* YNi2Ge3 (I4/mmm): ML-r²SCAN modulus of rigidity 62 GPa
* Zr10Zn3Bi3 (P-62m, No. 189), (30-31) facet: ML-r²SCAN workfunction 3.82 eV